These calculated values have been blurred a little, so none is exact

Calculations on Br migration by the interstitial mechanism in GaSb (F-43m) (zinc-blende, charge -1) with approximate HSE (remark: In r2SCAN, at the highest saddle, a mostly filled level lies 0.26 eV above the host's conduction edge, so with that method's gap the defect may not hold this charge there) yield a migration barrier in all three dimensions of 0.66 eV.
With approximate r²SCAN, we obtain for Ni migration by the interstitial mechanism in ZrO2 (P21/c) (monoclinic, charge 0) a migration barrier within the (1 0 0) plane of 1.94 eV.
With approximate HSE, we obtain for B on Si's site next to vanadium (V, which isn't a vacancy) on Si's site in 4H-SiC (P63mc) a (2-/-) defect level above the top of the valence band of 2.7 eV.
Calculations on interstitial Ag (Ag_i) diffusion in ordered ferroelectric Hf0.5Zr0.5O2 (#7) (singly positive) with approximate HSE yield a migration barrier height along [1 0 0] of 0.73 eV.
Calculations on a pair made of N on the O site and a Mg vacancy defect in MgO with approximate HSE (remark: N_O–v_Mg can rearrange into a lower defect) yield a (-/+) defect level below the bottom of the conduction band of 4.52 eV.
Calculations on a pair made of As on the N site and a H interstitial in GaN with approximate HSE yield an E_b (> 0 is attractive) for E_F = E_v + E_g/2 of 0.13 eV.
Calculations on a pair made of Al on the Hf site and La on the Hf site in m-HfO2 with approximate HSE (remark: the host may rearrange around Al_Hf–La_Hf(+1); a lower state of Al_Hf–La_Hf(+1) may be missing; the host may rearrange around Al_Hf–La_Hf(0)) yield a (0/+) defect level above the top of the valence band of 0.15 eV.
With approximate r²SCAN, we obtain for interstitial Ge (Ge_i) diffusion in tetragonal SrTiO3 (#140) (net charge +4) a migration barrier in all three dimensions of 0.66 eV.
With approximate r²SCAN, we obtain for interstitial Sn (Sn_i) diffusion in ordered zinc-blende In0.5Ga0.5As (#115) (doubly positive) (remark: In r2SCAN a form with the displaced host atom further from the guest, or the host further rearranged, lies up to 0.1 eV below the lowest compact form) a migration barrier within the (0 0 1) plane of 1.05 eV.
With approximate HSE, we obtain for a pair made of a Be substitutional and an O substitutional in cubic diamond (C) an E_b (> 0 is attractive) for Be_C^2- + O_C^0 -> (Be_C-O_C)^2- of 3.12 eV.
With approximate HSE, we obtain for a pair made of B on the Si site and a Cu interstitial in quartz (SiO2) (#154) an E_b (> 0 is attractive) for B_Si^0 + Cu_i^+ -> (B_Si-Cu_i)^+ of 2.33 eV.
Calculations on a pair made of Al on the Ga site and interstitial O in beta-Ga2O3 (#12) with approximate HSE (remark: the host may rearrange around Al_Ga–O_i(+2)) yield a (+/2+) defect level above the top of the valence band of 0.84 eV.
With approximate HSE, we obtain for Ag on Cd's site next to a vacancy of Cd in zinc-blende CdTe (F-43m) (remark: Ag_Cd–v_Cd(-3) is lower with its parts further apart; Ag_Cd–v_Cd can rearrange into a lower defect) an E_b (> 0 is attractive) for Ag_Cd^- + Vac_Cd^2- -> (Ag_Cd-Vac_Cd)^3- of -0.62 eV.
With approximate r²SCAN, we obtain for the As–vacancy pair moving on the Si sublattice in C54 TiSi2 (#70) a migration barrier height along [3 -1 0] of 1.04 eV.
With approximate HSE, we obtain for F on O's site next to a vacancy of O in α-Al2O3 (R-3c) an E_b (> 0 is attractive) for F_O^- + Vac_O^0 -> (F_O-Vac_O)^- of 1.64 eV.
With approximate HSE, we obtain for Ca on La's site next to Ca on La's site in rhombohedral LaAlO3 (R-3c) a (2-/-) defect level below the bottom of the conduction band of 4.98 eV.
With approximate HSE, we obtain for P on Si's site next to a vacancy of Si in ZrSiO4 (I41/amd) (remark: the host may rearrange around P_Si–v_Si(+3); P_Si–v_Si(+3) has rearranged away from the named sites; P_Si–v_Si can rearrange into a lower defect; a lower state of P_Si–v_Si(+3) may be missing; v_Si(0) can rearrange into a lower defect; the host may rearrange around v_Si(0); v_Si can rearrange into a lower defect) an E_b (> 0 is attractive) for P_Si^+ + Vac_Si^0 + 2 h⁺ -> (P_Si-Vac_Si)^3+ of 1.64 eV.
Calculations on As on Ga's site next to a vacancy of Ga in zinc-blende GaAs (F-43m) with approximate HSE (remark: As_Ga–v_Ga can rearrange into a lower defect; v_Ga can rearrange into a lower defect) yield an E_b (> 0 is attractive) for neutral pair from neutral constituents of 1.97 eV.
With approximate HSE, we obtain for the Al–vacancy pair in Ge (remark: Al_Ge–v_Ge(-2) may not be converged) an E_b (> 0 is attractive) for p-type limit, E_F = E_v of 0.96 eV.
Calculations on interstitial Ar (Ar_i) diffusion in bulk 2H-WS2 (#194) (net charge 0) with approximate HSE (remark: r2SCAN's barrier changed by -0.38 eV from the smaller supercell to the larger, so it may not be converged in the cell's size) yield a migration barrier within the (0 0 1) plane of 1.37 eV.
With approximate HSE, we obtain for Pt on Si's site next to interstitial Si in diamond cubic Si (Fd-3m) (remark: Pt_Si–Si_i(+1) has rearranged away from the named sites; Pt_Si–Si_i(0) has rearranged away from the named sites) a (0/+) defect level above the top of the valence band of -0.3 eV.
With approximate HSE, we obtain for Zn on the In site in bixbyite In2O3 (#206) (remark: the host may rearrange around Zn_In(+1)) a (0/+) defect level below the bottom of the conduction band of 1.66 eV.
With approximate r²SCAN, we obtain for interstitial Br (Br_i) diffusion in rutile SnO2 (#136) (singly positive) a migration barrier height along [0 0 1] of 0.57 eV.
Calculations on interstitial vanadium diffusion in hexagonal BN (#194) (doubly positive, unpaired electrons: 3) with approximate r²SCAN yield a migration barrier within the (0 0 1) plane of 1.28 eV.
Calculations on interstitial C (C_i) diffusion in Mo with approximate r²SCAN yield a migration barrier in all three dimensions of 1.52 eV.
With approximate r²SCAN, we obtain for the In–vacancy pair moving on the Co sublattice in hcp Co (#194) a migration barrier in all three dimensions of 1.12 eV.
With approximate HSE, we obtain for a vacancy of Ga next to interstitial H in zinc-blende GaP (F-43m) (remark: v_Ga can rearrange into a lower defect) an E_b (> 0 is attractive) for Vac_Ga^2- + H_i^+ -> (Vac_Ga-H_i)^- of 2.43 eV.
Calculations on Mg on Si's site next to interstitial O in β-Si3N4 (P63/m) with approximate HSE (remark: the host may rearrange around Mg_Si–O_i(-4); Mg_Si–O_i(-4) may not be converged; Mg_Si–O_i can rearrange into a lower defect) yield a (4-/2-) defect level above the top of the valence band of 3.52 eV.
With approximate HSE, we obtain for a vacancy of W next to interstitial H in 2H-WSe2 (P63/mmc) an E_b (> 0 is attractive) for Vac_W^2- + H_i^0 -> (Vac_W-H_i)^2- of 1.87 eV.
Calculations on interstitial Cl (Cl_i) diffusion in bulk 2H-MoS2 (#194) (singly negative) with approximate r²SCAN (remark: r2SCAN's barrier changed by -0.26 eV from the smaller supercell to the larger, so it may not be converged in the cell's size) yield a migration barrier within the (0 0 1) plane of 0.76 eV.
With approximate HSE, we obtain for a pair made of Be on the Al site and an Al vacancy defect in AlN (remark: Be_Al–v_Al can rearrange into a lower defect) a (3-/2-) defect level below the bottom of the conduction band of 3 eV.
With approximate HSE, we obtain for a pair made of F on the O site and F on the O site in cubic Sc2O3 an E_b (> 0 is attractive) for F_O^- + F_O^- -> (F_O-F_O)^2- of -0.53 eV.